| formula | symmetry | functional | result |
|---|---|---|---|
| RbSrIrH₆ | F-43m | ML-r2SCAN, quasi-harmonic to first order | average linear CTE at 300 K (r2SCAN) 21.1 10⁻⁶/K |
| C₁₂H₁₇NOZn | P-1 | ML-DFT (r2SCAN) | average linear thermal expansivity at T = 300 K 23.3 10⁻⁶/K |